| crystal | symmetry | method | result |
|---|---|---|---|
| Ti4Te8Pd2S | C222 | ML-r2SCAN+rVV10 | bulk elastic modulus 44.7 GPa |
| SrTiB2O6 | R-3 | ML-r2SCANh | static dielectric constant 14.3 |
| SrCuAs (10-10)/Sr2Ta2O7 (010) heterostructure | - | ML-r2SCAN+rVV10 with HSE06 band edges | valence band discontinuity ΔEv (positive if higher in SrCuAs) 4.30 eV |
| CrNbB | Cm | ML-r²SCAN | average linear thermal expansion coefficient at 300 K 5.4 ×10⁻⁶ K⁻¹ |